A fitted model's guesses for known or invented materials:

an ML model of a learned potential run on amorphous Y63Si32Ta5 oxynitride with 40% N finished: density = 4.81 g/cm³
an ML model of a learned potential run on a-Se₄₀Ga₃₇Te₂₃ finished: density = 4.75 g/cm³
an ML model of a learned potential run on a-Si₀.₄₅Y₀.₄₃Al₀.₁₂OxNy (N/(N+O) = 0.1) finished: density = 3.80 g/cm³
an ML model of a learned potential run on a-Sc₀.₅₇Si₀.₄₃OxNy (N/(N+O) = 0.25) finished: density = 3.33 g/cm³
an ML model of a learned potential run on a-Al₂O₃-SiO₂ (40.8 mol% Al₂O₃, balance SiO₂) finished: density = 2.56 g/cm³
an ML model of a learned potential run on amorphous Y42Si29Ta20Ti9 oxynitride with 27% N finished: density = 5.18 g/cm³
an ML model of a learned potential run on a-SiO₂-Y₂O₃-SrO-TiO₂ (21.2 mol% Y₂O₃, 18.2 mol% SrO and 8.5 mol% TiO₂, balance SiO₂) finished: density = 3.81 g/cm³
an ML model of a learned potential run on a-Se₇₀Ge₂₂Sb₈ finished: density = 4.19 g/cm³
an ML model of a learned potential run on a-Si₀.₃₈Al₀.₃₄La₀.₂₈OxNy (N/(N+O) = 0.08) finished: density = 3.86 g/cm³
an ML model of a learned potential run on a-S₆₄Si₂₁Te₈Sb₇ finished: density = 2.41 g/cm³
an ML model of a learned potential run on a-As₄₃Se₃₉Si₁₈ finished: density = 3.72 g/cm³
an ML model of a learned potential run on a-Mg₀.₆₅Si₀.₃₅OxNy (N/(N+O) = 0.35) finished: density = 2.86 g/cm³
an ML model of a learned potential run on a-La₂O₃-SiO₂-Al₂O₃ (42.1 mol% La₂O₃ and 8.3 mol% Al₂O₃, balance SiO₂) finished: density = 4.88 g/cm³
an ML model of a learned potential run on a-Ge₅₅Ga₃₄Sb₁₁ finished: density = 4.98 g/cm³
an ML model of a learned potential run on a-Al₀.₄₂Si₀.₄Sr₀.₁₈OxNy (N/(N+O) = 0.22) finished: density = 3.11 g/cm³
an ML model of a learned potential run on amorphous Ta₂O₅/La₂O₃-doped SiO₂ (9.9 mol% Ta₂O₅ and 6.4 mol% La₂O₃) finished: density = 3.48 g/cm³